Surrogate-model predictions

At the ML-estimated HSE06 level, the nearest-neighbour pair of an interstitial F atom and an interstitial K atom in monoclinic HfO2 (P21/c) shows a binding energy (positive if they attract) (between neutral defects) of 4.96 eV.
At the ML-predicted HSE06 level, the 1NN complex of an extra Ga atom between lattice sites with the Mn interstitial in wurtzite GaN (P63mc) shows a charge-neutral pair binding energy of 1.23 eV.
According to ML-HSE06, As on In's site next to interstitial Na in zinc-blende InP (remark: shallow levels aren't counted) has a position of the +2/+1 level above the VBM of 0.33 eV.
At the ML-predicted HSE06 level, a complex of Br replacing an O atom and Zr substituting for Al in α-Al2O3 (remark: shallow levels aren't counted) shows a thermodynamic -1/-2 level above the valence band of 7.64 eV.
According to ML-estimated HSE06, Mg on Ge's site next to interstitial Li in rutile GeO2 (P42/mnm) (remark: shallow levels aren't counted) has a transition level above valence band (0/-1) of 0.75 eV.
At the surrogate HSE06 level, Ba at a site normally held by Si adjacent to C on the N sublattice in beta-Si3N4 (remark: shallow levels aren't counted) shows a (-1/-2) level measured from the valence band maximum of 3.64 eV.
At the estimated HSE06 level, N atom at an interstitial site [+3] in wurtzite ZnO shows an activation energy for migration of 1.32 eV.
According to ML-predicted HSE06, the La_Zr-Na_Zr pair in monoclinic ZrO2 (P21/c) has a binding energy (positive if they attract) (Fermi level at the host's own trapped hole's level) of 0.5 eV.
At the ML-predicted HSE06 level, the Ca_Zn-N_Se pair in zinc-blende ZnSe (F-43m) shows a E_B (neutral) of 0.43 eV.
At the surrogate HSE06 level, the P_O-Si_Sn pair in rutile SnO2 (P42/mnm) (remark: shallow levels aren't counted) shows a +1/0 thermodynamic level (from VBM) of 2.29 eV.
According to estimated HSE06, one As atom in place of a host N atom as a nearest neighbour of the K-on-Al substitution in wurtzite AlN (P63mc) (remark: shallow levels aren't counted) has a (+4/+3) level measured from the valence band maximum of 0.68 eV.
At the ML-HSE06 level, the Ag_Zn-Ga_S pair in zinc-blende ZnS (remark: shallow levels aren't counted) shows a transition level above valence band (0/-1) of 1.53 eV.
According to ML-predicted HSE06, a nearest-neighbor pair of a Si_C substitution and boron at a carbon site in C (Fd-3m) has a binding energy (attraction positive) for B_C(-1) + Si_C(0) + 2 h⁺ → B_C–Si_C(+1) of 0.58 eV.
At the ML-predicted HSE06 level, the P_Si-V_Si pair in 4H-SiC shows a binding energy (positive if they attract) (P_Si(+1) + v_Si(-4) → P_Si–v_Si(-3)) of 1.92 eV.
According to surrogate HSE06, a K atom occupying an Al site paired with a Nb atom occupying an Al site in B3 AlAs has a binding energy of the -2 complex of 0.18 eV.
According to surrogate HSE06, a vacancy on the La sublattice as a nearest neighbour of one Co atom in an interstitial position in hexagonal La2O3 (remark: shallow levels aren't counted) has a transition level above valence band (+2/0) of 1.14 eV.
At the ML-predicted HSE06 level, a copper interstitial next to interstitial fluorine in bulk 2H-WSe2 shows a binding energy (positive if they attract) (Cu_i(+1) + F_i(-1) → Cu_i–F_i(0)) of 0.49 eV.
At the ML-HSE06 level, indium substituting for molybdenum paired with a W_Mo substitution in bulk 2H-MoS2 shows a binding energy (Fermi level at mid-gap) of -0.06 eV.
At the estimated HSE06 level, As substituting for Si and one I atom in place of a host O atom on neighbouring sites in quartz (SiO2) (P3221) (remark: shallow levels aren't counted) shows a 0/-1 level, VBM-referenced of 7.17 eV.
At the ML-predicted HSE06 level, a complex of Ca replacing an In atom and Ga in place of one In atom in c-In2O3 shows a binding energy (attraction positive) for Ca_In(-1) + Ga_In(0) → Ca_In–Ga_In(-1) of 0.07 eV.
At the ML-predicted HSE06 level, the Ba_Ga substitutional defect and Sn at a site normally held by Ga on neighbouring sites in zinc-blende GaAs shows a pair binding energy at total charge 0 of 0.28 eV.
According to ML-predicted HSE06, tantalum in place of one zirconium atom beside sulfur replacing an oxygen atom in zircon (ZrSiO4) has a pair binding energy (S_O(+2) + Ta_Zr(+1) → S_O–Ta_Zr(+3)) of -0.5 eV.
At the ML-predicted HSE06 level, the P_Zn-Sn_Zn complex in ZnTe (F-43m) (remark: shallow levels aren't counted) shows a +3/+1 charge-state transition energy above the VBM of 0.57 eV.
At the surrogate HSE06 level, magnesium substituting for yttrium next to a vacant yttrium site in cubic Y2O3 (Ia-3) (remark: shallow levels aren't counted) shows a transition level above valence band (-1/-2) of 1.99 eV.